ML-HSE06 + spin-orbit coupling predicts that an Al<sub>x</sub>Ga<sub>1−x</sub>As (x = 0.375)/GaP<sub>1−x</sub>Sb<sub>x</sub> (x = 0.25) heterostructure, pseudomorphic on GaAs(001) (remark: this method failed a lab check) has a valence band offset of Al<sub>0.375</sub>Ga<sub>0.625</sub>As with respect to GaP<sub>0.75</sub>Sb<sub>0.25</sub> of -0.3 eV.
ML-HSE06 + spin-orbit coupling predicts that an In<sub>0.25</sub>Al<sub>0.1875</sub>Ga<sub>0.5625</sub>As/Al<sub>0.6875</sub>Ga<sub>0.3125</sub>As<sub>0.9375</sub>P<sub>0.0625</sub> heterostructure, pseudomorphic on GaAs(001) (remark: this method failed a lab check) has a valence band offset of In<sub>0.25</sub>Al<sub>0.1875</sub>Ga<sub>0.5625</sub>As with respect to Al<sub>0.6875</sub>Ga<sub>0.3125</sub>As<sub>0.9375</sub>P<sub>0.0625</sub> of 0.4 eV.
ML-HSE06 + spin-orbit coupling gives Si0.0625Ge0.875Sn0.0625/Zn0.8125Cd0.1875S on ZnSe(001) (remark: this method failed a lab check) a valence band offset of Si<sub>0.0625</sub>Ge<sub>0.875</sub>Sn<sub>0.0625</sub> with respect to Zn<sub>0.8125</sub>Cd<sub>0.1875</sub>S of 2.1 eV.
ML-HSE06 + spin-orbit coupling predicts that an In<sub>0.75</sub>Al<sub>0.25</sub>As<sub>0.1875</sub>P<sub>0.8125</sub>/MgS<sub>0.8125</sub>Se<sub>0.125</sub>Te<sub>0.0625</sub> heterostructure, pseudomorphic on InP(001) (remark: this method failed a lab check) has a valence band offset of In<sub>0.75</sub>Al<sub>0.25</sub>As<sub>0.1875</sub>P<sub>0.8125</sub> with respect to MgS<sub>0.8125</sub>Se<sub>0.125</sub>Te<sub>0.0625</sub> of 1.2 eV.